At the ML-LDA level, Cu$_2$NiGe [Pmmn, orthorhombic] shows a K$_0$ of 189 GPa.
At the ML-r2SCAN level, the Zr$_3$CdN(130) surface [Cmcm, orthorhombic] shows a work function Φ of 3.75 eV.
According to ML-r²SCAN+rVV10, the tetragonal Rb$_2$HgO$_2$(110)/cubic BaSnO$_3$(110) interface, coincidence cell 4 (remark: this method failed a lab check) has an ideal work of separation of 0.77 J m⁻².
According to ML-r2SCAN, CaIr2Pt3 [Cmcm] has a K$_0$ of 198 GPa.
At the ML-r2SCAN level, glassy (SnO$_2$)$_{0.465}$(In$_2$O$_3$)$_{0.2}$(GeO$_2$)$_{0.245}$(Ga$_2$O$_3$)$_{0.09}$ (remark: a learned potential made the glass) shows a low-frequency dielectric constant of 13.6.
At the ML-r2SCAN level, NaCu$_4$O$_8$ [Cccm, orthorhombic] shows a K$_0$ of 64 GPa.
According to an ML model of the study of adsorption in HSE06 (starting from r²SCAN's structures), the (100) surface of Na2MgSiO4 [I-4] has a ΔE_H* (HSE06) of 0.46 eV.
According to ML-r2SCAN, Sn and Dy on each other's sites in Dy$_3$SnP [Pm$\bar{3}$m, cubic] (charge: 0) has a total energy change on exchanging the positions of two nearby atoms of 3.99 eV.
According to ML-r2SCAN, Cs$_3$LaSb$_2$O$_6$ [P$\bar{3}$m1, trigonal] has an ε(0) of 10.4.
At the ML-r²SCAN+rVV10 level, amorphous Hf51P30Ta19 oxide (remark: a learned potential made the glass) shows a material density of 6.51 g/cm³.
At the ML-r²SCAN+rVV10 level, MgCd$_2$Sb$_2$ [P4$_2$/nmc, tetragonal] shows an estimated bandgap of 0.31 eV.
At the ML model of a dielectric-dependent hybrid+SOC level, the LaAl$_x$Sc$_{1-x}$O$_3$ (x = 0.75)/LaAlO$_3$ heterojunction, pseudomorphic on NdGaO$_3$(001) (remark: this method failed a lab check) shows a barrier height for holes going from the first layer to the second layer of -0.04 eV.